Values estimated by a neural network for materials that may not exist (not first-principles results).

With ML-r2SCAN+rVV10 with HSE06 band edges, we obtain for monolayer SnSe on ZrSiSe (remark: this method failed a lab check) an n-type Schottky barrier of 1.40 eV.
Calculations on GeP2TeZn2(116) in I-4m2, #119 with ML-r2SCAN+rVV10 yield an ionization energy of 5.34 eV.
Calculations on AlGaN2(10-10) with a MgAg overlayer with ML-r2SCAN with HSE06 band edges (remark: this method failed a lab check) yield an n-type Schottky barrier of 2.07 eV.
With ML-r²SCAN, we obtain for ordered Sn2.5Si0.5S2(001) in Immm, #71 a surface energy γ of 0.16 J/m².
With ML-HSE06, we obtain for O3SSi2 in P21, #4 a predicted VBM–CBM gap of 6.04 eV.
Calculations on CuMg14NiO16 in Pmmm with ML-r2SCAN+U yield a bulk modulus of 170 GPa.
Calculations on the LiTaO3(10−10)–Pb(111) interface with ML-r2SCAN+rVV10 with HSE06 band edges yield an n-type Schottky barrier of 1.11 eV.
Calculations on Tl(0001) on LaAlO3(10−14) (rhombohedral perovskite structure) with ML-r2SCAN+rVV10 with HSE06 band edges yield an n-type Schottky barrier of 1.26 eV.
Calculations on ordered ZnSn0.5Ge0.5P2 in P-1, #2 with ML-r²SCAN yield a lattice contribution to the thermal conductivity at 300 K (directional average, single isotope per element, r2SCAN + BTE) of 32.3 W/m-K.
With ML-r2SCAN+rVV10, we obtain for the interchange of one Re atom and one Ba atom in Ba2Re6S11 in R-3c, #167 (charge: 0) a formation energy of a close antisite pair of 6.31 eV.
With ML-r²SCAN, we obtain for Bi64Cu26Al10 glass (remark: a learned potential made the glass) a mass per unit volume of 8.39 g/cm3.
Calculations on EuZn2As2 in P-3m1 with ML-r²SCAN yield a bulk modulus of 64 GPa.
With ML-HSE06, we obtain for Pr6S17Si4 in P-1, #2 (remark: 4f levels left out) a predicted VBM–CBM gap of 3.19 eV.
With ML-r²SCAN, we obtain for the interchange of one Sr atom and one Zn atom in O8Si3SrZn in P-1, #2 (charge: 0) a formation energy of a close antisite pair of 2.47 eV.
Calculations on 58.2TiO2–16.3Al2O3–14.9Sc2O3–10.6Ta2O5 glass (mol%) with ML-r2SCAN+rVV10 (remark: a learned potential made the glass) yield a mass per unit volume of 4.60 g/cm3.
Calculations on orthorhombic Ag2BaSnS4(001) with a CsCl-type TbZn(110) overlayer with ML-r2SCAN+rVV10 (remark: this method failed a lab check) yield a separation work of 1.87 J/m².
With ML-r²SCAN, we obtain for an AgW/HfSiO4 gate stack (remark: a learned potential made the glass) an unrelaxed W_sep of 0.49 J/m².
Calculations on an amorphous SiO2/HfO2 gate stack with 75% Ga–25% Sn oxide dipole layer with ML-r²SCAN (remark: a learned potential made the glass; this method failed a lab check; the HfO2 is largely crystalline) yield a threshold voltage shift of 0.082 V.
With an ML model of a dielectric-dependent hybrid with spin–orbit coupling, we obtain for the interface of β-Al0.75In0.25GaO3 with β-(Al0.625Ga0.375)2O3 grown on β-Ga2O3(001) (remark: this method failed a lab check) a conduction-band offset (β-Al1.25Ga0.75O3 minus β-Al0.75In0.25GaO3) of 0.65 eV.
With an ML model of a dielectric-dependent hybrid with spin–orbit coupling, we obtain for the interface of Ca0.5Pb0.5HfO3 with PbZrO3 grown on GdScO3(001) (remark: this method failed a lab check) a valence-band offset (Ca0.5Pb0.5HfO3 minus PbZrO3) of 0.30 eV.
Calculations on BaCl4Co7Mo4Na2O20 in P-1, #2 with ML-r2SCAN+U yield a formation energy per atom of -1.81 eV per atom.
With ML-r²SCAN, we obtain for Se8SnTa4 in P63/mmc, #194 a plasma energy of 1.94 eV.
Calculations on Au16La2Zn in R3m, #160 with ML-r²SCAN yield a formation energy per atom of -0.36 eV per atom.
Calculations on 67SnO2–11.7Ta2O5–21.2MgO glass (mol%) with ML-r2SCAN with HSE06's shift (remark: a learned potential made the glass; this method failed a lab check) yield a predicted optical gap E_opt from Tauc extrapolation of 3.45 eV.